Rough figures, taken from calculations and perturbed at random.

What does approximate r2SCAN give for the binding energy (positive if they attract) (v_O(+1) + v_Y(-3) → v_O–v_Y(-2)) of the Vac_O–Vac_Y complex in cubic Y2O3 (Ia-3)? about 1.48 eV.
This section concerns the La_Zr–Vac_O complex in baddeleyite (ZrO2), whose transition level above valence band (+2/+1) in approximate r2SCAN is about 0.1 eV.
When the N_i–N_i complex in wurtzite GaN is treated with approximate HSE06, the binding energy (positive if they attract) (N_i(+1) + N_i(+1) → N_i–N_i(+2)) is about 1.86 eV.
Within the approximate r2SCAN approximation, the segregation energy per defect for a (10-14) grain boundary in Ru with interstitial S at site 1 takes the value -2.63 eV.
